Neural-network predictions:

ML-r2SCAN+rVV10 with HSE06 band edges predicts that a 1T-TaSe$_2$ contact to ML GeS (remark: this method failed a lab check) has a Φ$_{Bn}$ of 1.8 eV.
ML-r2SCAN+U predicts that Ca2CuO3 in Immm (at 300 K) has a k$_L$ (no isotope scattering) of 11 W m-1 K-1.
ML-hybrid DFT (HSE06) gives a substitutional aluminum impurity at the germanium site in CaGeSiO$_5$ in C2/c, no. 15 (remark: further charges may be stable) a transition level ε(0/-1) measured from the VBM of 1.0 eV.
ML-DFT (r2SCAN) gives a neutral oxygen vacancy defect in Cd$_2$GeO$_4$ in Pbam, no. 55 (under oxygen-rich conditions) a formation enthalpy of 3.4 eV.
an ML model of a dielectric-dependent hybrid + spin-orbit coupling predicts that a LaGaTe$_3$/NaTaO$_3$ heterostructure on a (001) K$_{0.5}$Ag$_{0.5}$TaO$_3$ substrate (remark: this method failed a lab check) has a barrier height for holes going from LaGaTe$_3$ to NaTaO$_3$ of 0.6 eV.
ML-r2SCAN+rVV10 gives Mo(110) on a PtCoO$_2$(11−20) substrate (remark: this method failed a lab check) a work of separation of 3.9 J m⁻².
ML-DFT (r2SCAN) gives the (112) facet of PdNbS$_3$ in Pmma, no. 51 a WF of 5.5 eV.
ML-HSE06 + spin-orbit coupling predicts that an InP$_{0.4375}$As$_{0.5625}$/ZnS heterostructure on a (110) GaAs substrate (remark: this method failed a lab check) has a barrier height for holes going from InAs$_{0.5625}$P$_{0.4375}$ to ZnS of 1.5 eV.